Within an ML model of a learned potential, amorphous Ga81Sc19 oxynitride with 40% N is found to have a density of 4.3 g cm⁻³.
Within ML-r2SCAN with HSE06 band edges, the LaSi/SiGe(110) metal-semiconductor junction (remark: this method failed a lab check) is found to have a φ_Bn of 0.7 eV.
monoclinic Zn₇PbB₁₆O₃₂ (space group C2, No. 5) was studied in ML-r2SCAN+U, where its bulk modulus B equals 179 GPa.
the O impurity in HCP Co at T = 500 K was studied in ML-r2SCAN, where its Gibbs free energy of grain boundary segregation equals -0.9 eV.
Within ML-r2SCAN+rVV10, the Y(0001)–GaTe monolayer interface is found to have an energy per unit area to separate the interface into unrelaxed slabs of 3.0 J m⁻².
rhombohedral NpSc₃Tl₃S₈ (space group R3̄m, No. 166) was studied in ML-r2SCAN+rVV10, where its effective mass (holes) equals 0.9 mₑ.
Within ML-r2SCAN, a cubic InBaO₃(100) slab (space group Pm3̄m, No. 221) is found to have a workfunction of 4.5 eV.
Within ML-r2SCAN with HSE06's shift, amorphous boron potassium silicon oxide (K/(B+K+Si) = 0.25, Si/(B+K+Si) = 0.19) (remark: a learned potential made the glass; this method failed a lab check) is found to have an estimated E_Tauc of 6.9 eV.